Estimates, from a fitted model

# ML-estimated polycrystalline shear modulus [gigapascals]; ML-estimated Debye temperature θ_D [kelvins]
Ti3Si0.86Ge0.14C2: 140 770
ZrFe: 65 390
Sn0.24Al0.56Rh6.32W0.88: 122 390
CoB4: 161 880
MnP3: 96 620
Ba2BeAs2: 23.5 220
Cs2WO4: 8.9 150
Lu0.99Yb0.01: 28.0 180